Neural-network predictions (not first-principles results)

crystal & symmetry & case & theory & remark & result \\
\hline
ScCuS$_{2}$ & #166 & - & ML-r2SCANh & - & total (electronic + ionic) dielectric constant 13 \\
Pd2SbPo & I-43d & - & ML-r2SCAN+rVV10 & - & modulus of elasticity in shear 19 GPa \\
P21/c XeF3(010) on P-3m1 BaMg2Bi2(10-11) & - & - & ML-r2SCAN+rVV10 with HSE06 band edges & - & valence band offset (XeF$_{3}$ relative to BaMg$_{2}$Bi$_{2}$) -3.1 eV \\
NaAsTe2 & Pnma & - & ML-r2SCAN and r2SCAN+rVV10 & - & total (electronic + ionic) dielectric constant 24 \\
Al$_{4}$Ca$_{3}$Ba & #123 & - & ML-r²SCAN & - & modulus of elasticity in shear 24 GPa \\
HfMo2 on diamond(111) & - & - & ML-r²SCAN & - & interface energy E$_{int}$ 3.1 J m⁻² \\
Co$_{6}$In$_{2}$Sc$_{3}$Mg$_{4}$Y$_{3}$ & #187 & - & ML-r²SCAN & - & bulk modulus B$_{0}$ 70 GPa \\
Ca$_{2}$SrBa$_{2}$Rb$_{4}$O$_{8}$ & #112 & - & ML-r²SCAN & - & modulus of elasticity in shear 22 GPa \\
Ir(001) in contact with AlPO$_{4}$(10$\bar{1}$2) & - & - & ML-r2SCAN+rVV10 & this method failed a lab check & work of separation W$_{sep}$ 0.9 J m⁻² \\
Ba3Pd4Cd7 & C2/m & - & ML-r²SCAN & - & bulk modulus B$_{0}$ 51 GPa \\
amorphous Nb$_{0.96}$Li$_{0.04}$O$_{2.42}$ & - & - & ML-r²SCAN & a learned potential made the glass & total dielectric constant (electronic + ionic) 24 \\
fcc Cu & - & single titanium impurity atom & ML-r²SCAN & - & heat of solution with respect to the pure elemental solute 0.3 eV \\
cubic Cu(111) on top of monoclinic Zn$_{2}$V$_{2}$O$_{7}$(110) & - & - & ML-r2SCAN+rVV10 with HSE06 band edges & this method failed a lab check & barrier height Φ$_{Bn}$ 0.3 eV \\
Mn$_{2}$Sr$_{7}$Si$_{6}$O$_{21}$ & #161 & - & ML-r²SCAN & - & predicted band gap 2.8 eV \\
Cd$_{2}$Ca$_{2}$Te$_{3}$Se & #8 & (30$\bar{1}$) slab & ML-r2SCAN+rVV10 & - & E$_{surf}$ 0.4 J m⁻² \\
GaSc$_{7}$O$_{12}$ & #15 & - & ML-HSE06 & - & electronic dielectric constant 3.9 \\